Neither calculated nor measured, every value below is a machine-learned model's estimate of what the named method would find. Some random noise has been added.

The ML-r²SCAN result for the segregation energy per dopant atom of the La (fcc)/SiGe (110) interface with an interstitial B atom (remark: an idealized interface) is -3.6 eV.
Using ML-r²SCAN+rVV10, we find that the work of separation (relaxed, with the impurity staying on whichever surface gives the lower energy) for Au (001)/AlF3 (01-12) with 5.0 atoms/nm² of F between film and substrate (remark: this method failed a lab check: a work of adhesion's change between two substrates) is 1.1 J m⁻².
For the Zn-Co pair (Znᵢ–Coᵢ) in rutile tin dioxide (P4₂/mnm), the binding energy (positive if they attract) (between neutral defects) at the ML-HSE06 level of theory is -0.4 eV.
The ML-r²SCAN+rVV10 result for the relaxed film-substrate work of separation of a layer of NiAl (110) on a substrate of TiO2-ended SrTiO3 (001) with 13.2 atoms/nm² of Al sandwiched between them (remark: this method failed a lab check: a work of adhesion's change between two substrates) is 1.7 J m⁻².
We consider the Zr-Zr pair (Zr_Si–Zr_Si) in zinc blende GeSi (F-43m, no. 216, an ordered alloy), for which the ML-HSE06 Eb for neutral pair from neutral constituents (positive means attraction) is 0.0 eV.
Based on ML-r²SCAN, the segregation energy (minimum dopant energy over interface sites minus its energy within the semiconductor) for substitutional S at the interface that Si (110) forms with Ti (hcp) (remark: an idealized interface) is estimated at -3.4 eV.
Checked the ML-r²SCAN+rVV10 relaxed film-substrate work of separation for Sn (100) on WSi2 (001) with 3.9 atoms/nm² of H where the two meet (remark: this method has passed no lab check, and failed one on pairs that react) and got about 1.8 J m⁻².
With the ML-HSE06 functional, the complex binding energy for neutral defects (energy cost of separating the pair) for an interstitial Zr atom adjacent to an interstitial O atom in Ge works out to 0.9 eV.
Note that the ML-HSE06 binding energy (positive if they attract) (between neutral defects) for the complex formed by P substituting for Sn and Br substituting for O in α-SnO (P4/nmm) is 0.67 eV.
Based on ML-HSE06, the association energy (neutral pair from neutral constituents, positive means attraction) for interstitial Ag next to interstitial Sc in tetragonal SrTiO3 (I4/mcm) is estimated at 0.09 eV.
With the ML-r²SCAN+rVV10 functional, the relaxed separation energy per unit area for the V (110)-on-K-ended KMgF3 (001) interface carrying 9.6e14 N atoms per square centimetre (remark: this method failed a lab check: a work of adhesion's change between two substrates) works out to about 0.70 J m⁻².
The ML-r²SCAN data give the segregation energy (dopant energy at the best interface site minus that inside the semiconductor) for an interstitial Ag atom at the interface between Os (hcp) and Si (110) (remark: an idealized interface) as about -1.8 eV.
Here the cluster binding energy (isolated neutral vacancy and dopants minus the neutral cluster) for a cluster of one Sb and three Zn substituted next to a vacancy in silicon (Si) is given by ML-HSE06 as 6.9 eV.
In the case of C on Sr's site next to Se on O's site in tetragonal SrTiO3 (I4/mcm), the binding energy (positive if they attract) (between neutral defects) from ML-HSE06 is 1.24 eV.
At the ML-HSE06 level, the binding energy (positive if they attract) (between neutral defects) for a complex of substitutional vanadium and substitutional Fe in α-germanium is 2.36 eV.
Based on ML-HSE06, the capture energy (drop in energy on adding one neutral interstitial to the neutral cluster) for Hf at an interstitial site held at a vacant site bordered by two P in substitutional positions in diamond-cubic Ge is estimated at 3.4 eV.
